Machine-learning estimates for possibly hypothetical materials (not simulated directly).

When amorphous WO3–ZrO2 (52 mol% WO3, 48 mol% ZrO2) is calculated with ML-r2SCAN+rVV10 (remark: a learned potential made the glass), the density ρ is 5.6 g/cc.
When amorphous Nb46Te31Se23 (at.%) is calculated with ML-r2SCAN+rVV10 (remark: a learned potential made the glass), the density ρ is 6.3 g/cc.
When amorphous Ba44Te30S26 (at.%) is calculated with ML-r2SCAN+rVV10 (remark: a learned potential made the glass), the density ρ is 5.0 g/cc.
When amorphous Al0.5Hf0.33Zr0.17O1.17N0.39 is calculated with ML-r2SCAN+rVV10 (remark: a learned potential made the glass), the density ρ is 6.1 g/cc.
When amorphous Ge38Sb36S26 (at.%) is calculated with ML-r2SCAN+rVV10 (remark: a learned potential made the glass), the density ρ is 4.9 g/cc.
We ran ML-r2SCAN+rVV10 on amorphous Si87Al13 oxynitride with 50% N (remark: a learned potential made the glass) and found that its density ρ is 2.8 g/cc.
We ran ML-r2SCAN+rVV10 on amorphous Hf51Sr27Si22 oxynitride with 37% N (remark: a learned potential made the glass) and found that its density ρ is 6.8 g/cc.
We ran ML-r2SCAN+rVV10 on amorphous Pb72Ga16Sn12 oxide (remark: a learned potential made the glass) and found that its density ρ is 7.6 g/cc.
When amorphous Al61Mg23Ni11Y5 oxynitride with 15% N is calculated with ML-r2SCAN+rVV10 (remark: a learned potential made the glass), the density ρ is 3.4 g/cc.
We ran ML-r2SCAN+rVV10 on amorphous Ta2O5–BaO–TiO2–Nb2O5 (47.7 mol% Ta2O5, 28.8 mol% BaO, 19.7 mol% TiO2, 3.8 mol% Nb2O5) (remark: a learned potential made the glass) and found that its density ρ is 6.7 g/cc.
We ran ML-r2SCAN+rVV10 on amorphous P2O5–HfO2–Ta2O5 (31.9 mol% P2O5, 61.1 mol% HfO2, 6.9 mol% Ta2O5) (remark: a learned potential made the glass) and found that its density ρ is 5.4 g/cc.
We ran ML-r2SCAN+rVV10 on amorphous Se18Ge10Te72 (remark: a learned potential made the glass) and found that its density ρ is 5.4 g/cc.
We ran ML-r2SCAN meta-GGA on amorphous Ga79P13Co8 (remark: a learned potential made the glass) and found that its density ρ is 5.9 g/cc.
We ran ML-r2SCAN meta-GGA on amorphous Mo77Si23 (at.%) (remark: a learned potential made the glass) and found that its density ρ is 8.8 g/cc.
We ran ML-r2SCAN+rVV10 on amorphous Si83Y13B4 oxide (remark: a learned potential made the glass) and found that its density ρ is 2.6 g/cc.
We ran ML-r2SCAN+rVV10 on amorphous Si0.78B0.22O0.81N0.72 (remark: a learned potential made the glass) and found that its density ρ is 2.5 g/cc.